# ML estimates

With ML-r²SCAN, we obtain for the (010) surface of BiSbS3 [Pna21] a surface energy γ of 0.23 J/m^2.
Calculations on C3H9In [R-3] with ML-r²SCAN+rVV10 yield a modulus of rigidity of 4.57 GPa.
With ML-r²SCAN, we obtain for AlGa26N27 [Fm-3m] (remark: without LO-TO splitting) a highest phonon wavenumber at q = 0 (without LO–TO splitting) of 635 cm-1.
With ML-r²SCAN+rVV10, we obtain for non-crystalline La0.85Sr0.15O1.43 (remark: a learned potential made the glass) a Young's modulus (Y) of 69 GPa.
Calculations on the (100) face of Hg3Ba7O2 [Cmmm] with ML-RPBE yield an E_ads(H) from RPBE of -0.45 eV.
Calculations on Ba migration by the vacancy mechanism in NaBa4YIr2O12 [R-3m] (charge: 3, path: the easiest) with ML-r²SCAN on a learned potential's paths yield a migration energy barrier of 2.14 eV.
With ML-r²SCAN, we obtain for a dilute Ba solute in Pd [Fm-3m] a heat of solution ΔH_sol from the pure element of 0.56 eV.
Calculations on YAgMgS3 [P21/m] with ML-r²SCAN+rVV10 yield an effective hole mass of 0.90 m_0.